# Machine-learning estimates (not first-principles results)

Sr₂GeRh₂PbO₂ (#11) by ML-HSE06 -> predicted energy band gap 0.00 eV
titanium nitride (100) (Fm3̄m)/magnesium boron nitride (101̄2) (P6₃/mmc) stack by ML-r2SCAN+rVV10 with HSE06 band edges (remark: this method failed a lab check) -> φ_Bn 0.27 eV
indium aluminum nitride InAl₄N₅ (#82) by ML-HSE06 -> predicted energy band gap 4.03 eV
KYS₂(0001) (R3̄m)/calcium chromate (100) (I4₁/amd) interface by ML-r2SCAN+rVV10 with HSE06 band edges -> valence band offset (KYS₂ relative to CaCrO₄) 3.08 eV
HfZn₂/AlGaSb₂(001) interface by ML-r2SCAN with HSE06 band edges (remark: this method failed a lab check) -> φ_Bn 0.47 eV
calcium magnesium oxide CaMgO₂ (#62) by ML-r²SCAN -> directionally averaged lattice thermal conductivity κ_l at 300 K for a monoisotopic composition (Peierls–Boltzmann equation, r2SCAN) 7.8 W m⁻¹ K⁻¹
YVO4 (I41/a), Dy on Y's site by ML-r2SCAN with HSE06 band edges (remark: further charges may be stable; 4f levels left out) -> transition level ε(1+/0) measured from the VBM 0.52 eV
β-In₀.₅Ga₁.₅O₃–β-Al₀.₂₅In₀.₂₅Ga₁.₅O₃ heterointerface on β-Ga₂O₃(010) by an ML model of a dielectric-dependent hybrid + spin-orbit coupling (remark: this method failed a lab check) -> conduction band offset (β-Al₀.₂₅In₀.₂₅Ga₁.₅O₃ relative to β-In₀.₅Ga₁.₅O₃) 0.49 eV